Provenance: each value below was estimated by a machine-learned model emulating the named method, and none was calculated or measured. Some random noise has been added.

ML-predicted HSE | the palladium-boron pair (Pd_i–B_i) in diamond-cubic germanium (Fd-3m) | complex binding energy (neutral defects, positive means attraction) | 1.48 eV
For the Zr-S pair (Zr_Ge–S_i) in diamond-cubic germanium (Fd-3m, No. 227), the Eb (positive = bound) for neutral pair from neutral constituents expected from ML-predicted HSE is 1.9 eV.
ML-predicted HSE binding energy (positive if they attract) (between neutral defects) for the Li–Zn complex (Li(i)–Zn(Si)) in zincblende Si0.5Ge0.5 (an ordered alloy): 1.91 eV.
The predicted association energy for neutral pair from neutral constituents (positive = bound) for a N_Ge-Zr_Ge pair in α-germanium, using ML-predicted HSE, is 2.8 eV.
According to ML-predicted HSE, the binding energy (positive if they attract) (between neutral defects) for an In–C defect pair (In_Si–C_Ge) in zinc-blende Si0.5Ge0.5 (F-43m, #216, atomically ordered alloy) equals about 0.3 eV.
The ML-predicted HSE value of the complex binding energy for neutral pair from neutral constituents (isolated defects minus complex) for the nickel-nickel pair (Ni_i–Ni_i) in Ge is about 0.9 eV.
For a vacancy with one Al and three N on neighbouring lattice sites in Ge (remark: all defects neutral), ML-predicted HSE gives the cumulative binding energy as 5.1 eV.
The ML-predicted HSE interstitial binding energy (relative to the existing neutral cluster and a distant neutral interstitial, positive if bound) for a vacant site bordered by four Be in substitutional positions in Si with an interstitial Ti atom attached is 1.9 eV.
Within ML-predicted HSE, the pair binding energy (neutral pair from neutral constituents, energy released on pairing) for the Au–La complex (Au_{i}–La_{Si}) in zinc blende Si0.5Ge0.5 (an ordered alloy) comes to about 2.10 eV.
Note on Ba on Si's site next to interstitial Pd in zinc-blende SiGe (F-43m, an ordered alloy): binding energy Eb (neutral pair from neutral constituents, positive = bound) with ML-predicted HSE is 2.38 eV.
Based on ML-predicted HSE, the overall cluster binding energy (all species neutral, positive when more stable than the fully separated parts) for a single S3V defect in silicon is estimated at 8.2 eV.
Using ML-predicted HSE, we find that the sequential binding energy (energy with which the preformed neutral cluster holds one further neutral interstitial) for Si-I containing a single Sc interstitial attached to a vacancy with one Mg on neighbouring lattice sites is 3.4 eV.
For interstitial Cl attached to a vacant site bordered by one Mg in substitutional positions in Si, ML-predicted HSE gives the incremental binding energy (separate cluster and interstitial minus the combined complex, all neutral) as 3.5 eV.
Note that the ML-predicted HSE binding energy (> 0 is attractive) for neutral pair from neutral constituents for the complex formed by an interstitial Cu atom and substitutional Mn in diamond cubic Si is 2.0 eV.
